Surrogate-model predictions

| formula | symmetry | case | theory | binding energy for Sn_Sr(+2) + v_Sr(0) → Sn_Sr–v_Sr(+2) [eV] |
|---|---|---|---|---|
| tetragonal SrTiO3 | I4/mcm | Sr vacancy beside Sn in place of one Sr atom | surrogate HSE06 | 0.27 |